Estimated by a model fitted to DFT

Fd-3m LaPt2(111) on Imma BaAg2(011)
functional: estimated r2SCAN+rVV10
ideal work of separation (W_sep): 1.41 J m⁻²

film of ZnGa2Te4(100) on FeSe2(101)
functional: estimated r2SCAN+rVV10
ideal work of separation (W_sep): 0.49 J m⁻²

film of Th(111) on WSi2(001)
functional: estimated r2SCAN+rVV10
ideal work of separation (W_sep): 3.55 J m⁻²

Fd-3m Bi2Ru2O7(111) on Pnnm Zr2Se(010)
functional: estimated r2SCAN+rVV10
ideal work of separation (W_sep): 3.62 J m⁻²

Pmmn Cu3Al(021) on I4/mcm Hf2Ge(101)
functional: estimated r2SCAN+rVV10
ideal work of separation (W_sep): 3.26 J m⁻²

film of Si3Ge(110) [diamond structure (100)] on Bi2MoO6(100)
functional: estimated r2SCAN+rVV10
ideal work of separation (W_sep): 1.9 J m⁻²

Hf(0001) on Mg-ended MgB2(0001) (aluminium diboride structure)
functional: estimated r2SCAN+rVV10
remark: this method has passed no lab check, and failed one on pairs that react
separation work: 2.7 J m⁻²

AgMg(110) deposited on Sr-terminated orthorhombic perovskite-type SrSnO3(010)
functional: estimated r2SCAN+rVV10
remark: this method failed a lab check: a work of adhesion's change between two substrates
separation work: 1.04 J m⁻²

film of Fe3O4(111) on Ca(111)
functional: estimated r2SCAN+rVV10
ideal work of separation (W_sep): 2.91 J m⁻²

film of FeNi3(111) on Bi2GeTe4(0001)
functional: estimated r2SCAN+rVV10
remark: this method failed a lab check: work of separation
ideal work of separation (W_sep): 1.47 J m⁻²

Pm-3m SrMg(110) on Pm-3m RbAu(100)
functional: estimated r2SCAN+rVV10
remark: this method failed a lab check: work of separation
ideal work of separation (W_sep): 1.09 J m⁻²

film of Fe(110) on BaNiO3(10-10)
functional: estimated r2SCAN+rVV10
remark: this method failed a lab check: work of separation
ideal work of separation (W_sep): 0.54 J m⁻²

film of MoSi2(001) on SrBi2O4(100)
functional: estimated r2SCAN+rVV10
remark: this method failed a lab check: work of separation
ideal work of separation (W_sep): 0.4 J m⁻²

film of hexagonal CdSe(11-20) on AgScO2(01-12)
functional: estimated r2SCAN+rVV10
ideal work of separation (W_sep): 0.49 J m⁻²

film of SmRh(100) on GeAsSe(001)
functional: estimated r2SCAN+rVV10
remark: this method failed a lab check: work of separation
ideal work of separation (W_sep): 2.23 J m⁻²

I41md TaP(101) on Pnma SrZnO2(001)
functional: estimated r2SCAN+rVV10
remark: this method failed a lab check: work of separation
ideal work of separation (W_sep): 2.6 J m⁻²